Provenance: each value below was estimated by a machine-learned model emulating the named method, and none was calculated or measured. Some random noise has been added.

We report the ML-predicted HSE06 pairwise binding energy for Re substituting for Ge and one Pd atom in place of a host Si atom side by side in SiGe (remark: all defects neutral) as 0.59 eV.
Note that the ML-predicted HSE06 association energy (energy released on pairing, with all species neutral) for a complex of one Nb atom in an interstitial position and Fe substituting for Si at nearest-neighbour separation in SiGe, ordered as zinc blende (the real alloy is random) is about 2.6 eV.
If you need the binding energy (energy released when two neutral defects form a neutral pair) for SiGe (F-43m) with an extra Zr atom between lattice sites sitting right next to a single Re atom replacing Ge, ML-predicted HSE06 gives about 2.18 eV.
This section concerns Ru at an interstitial site directly beside Co on a host lattice site in Ge (Fd-3m), whose neutral complex binding energy in ML-predicted HSE06 is about 1.5 eV.
Within the ML-predicted HSE06 approximation, the pair binding strength (energy by which the neutral pair lies below its separate neutral constituents) for the first-neighbour pair formed by Pd at a site normally held by Ge and Sn substituting for Ge in SiGe, ordered as zinc blende (the real alloy is random) takes the value 0.2 eV.
As for a complex of a single Sc interstitial and an extra Zr atom between lattice sites at nearest-neighbour separation in silicon, the pair stabilization energy (energy saved by combining two neutral defects into a neutral complex) with ML-predicted HSE06 comes out at 1.5 eV.
The ML-predicted HSE06 number for the pairwise binding energy of substitutional In as a nearest neighbour of an interstitial Ta atom in silicon (remark: all defects neutral) is 1.3 eV.
The ML-predicted HSE06 prediction for the defect binding energy (pair and separate parts all uncharged, positive means bound) of Ga substituting for Ge and Hf at an interstitial site in adjacent positions in the germanium lattice is 1.5 eV.
For a single Cr interstitial added to the vacancy-dopant cluster SbV in Si (Fd-3m) (remark: all defects neutral), the ML-predicted HSE06 stepwise interstitial binding energy is 2.32 eV.
Method: ML-predicted HSE06; property: pair stabilization energy (energy saved by combining two neutral defects into a neutral complex); structure: La on the Si sublattice and one Zr atom in place of a host Si atom in adjacent positions in the silicon lattice; value: 2.82 eV.
The value we adopt for the ML-predicted HSE06 interstitial-to-cluster binding energy of a single Ti interstitial attached to a dopant-vacancy complex of composition C4V in germanium (remark: all defects neutral) is 5.40 eV.
For reference, the ML-predicted HSE06 defect-defect binding energy for Ru occupying one Si site paired with interstitial H at nearest-neighbour distance in SiGe, ordered as zinc blende (the real alloy is random) (remark: all defects neutral) is 2.0 eV.
With exchange and correlation described by ML-predicted HSE06, the complex binding energy (sum of the two neutral formation energies minus that of the neutral pair) for a complex of Al occupying one Ge site and an interstitial Hf atom at nearest-neighbour separation in SiGe is 1.68 eV.
